In place of calculations or measurements, all entries below give a machine-learned model's estimate of what the named method would yield. Some random noise has been added.

Estimated segregation energy per atom (most stable interface position minus a position inside the semiconductor) for an interface between YGa and Si (111) containing one Ta atom in an interstitial position (remark: an idealized interface) (surrogate r2SCAN meta-GGA): -2.8 eV.
Surrogate r2SCAN meta-GGA puts the segregation energy (dopant energy at the best interface site minus that inside the semiconductor) for the P_Si substitutional defect placed at the Lu-on-Si (100) interface (remark: an idealized interface) at -1.33 eV.
With exchange and correlation described by surrogate HSE06 hybrid DFT, the binding energy (positive if they attract) (between neutral defects) for a nearest-neighbor H_i–Pd_i pair in θ-Al2O3 (#12) is about 1.3 eV.
Result for Au (111) in contact with HfN (110) (rock salt type) across an interface containing 6.9 atoms of B per square nanometre (remark: this method has passed no lab check, and failed one on pairs that react), surrogate r²SCAN+rVV10 level, relaxed work of separation (cost per unit area of detaching the film, with the impurity on the more favourable face): 2.62 J/m^2.
Going by surrogate r²SCAN+rVV10, the relaxed adhesion energy (work per area to split the interface, minimized over which surface keeps the impurity) for TiN (001) on Mo-ended Mo₂B (001) (CuAl2 type) with Ti at 2.5 atoms per nm² between them (remark: this method has passed no lab check, and failed one on pairs that react) should be 2.8 J/m^2.
